1. a-(ZnO)0.486(WO3)0.357(Al2O3)0.081(MgO)0.076: ML-r2SCAN+rVV10 (remark: a learned potential made the glass) Young's modulus 64 GPa
2. amorphous Zr53Sb33S9Te5: ML-r2SCAN+rVV10 (remark: a learned potential made the glass) Young's modulus 79 GPa
3. a-(HfO2)0.485(La2O3)0.227(Al2O3)0.174(Lu2O3)0.114: ML-r2SCAN+rVV10 (remark: a learned potential made the glass) Young's modulus 112 GPa
4. a-Ta32As24P4S40 (at.%): ML-r2SCAN+rVV10 (remark: a learned potential made the glass) Young's modulus 66 GPa